(C8H14Br2)Cl2 (P-1, #2) by ML-r²SCAN+SOC => SOC-corrected r2SCAN band gap 4.61 eV
AuGaO2 (P42/mmc) by ML-DFT (r2SCAN) => κph,min 0.84 W/mK
AlZnSn4 (C2/c, #15) by ML-DFT (r2SCAN) => electrical resistivity times electron MFP 14.1 ×10⁻¹⁶ Ω m²
LiHg2AlTe4 (Pmn2_1, #31) by ML-hybrid DFT (HSE06) => estimated minimum vertical gap between the valence and conduction bands 1.51 eV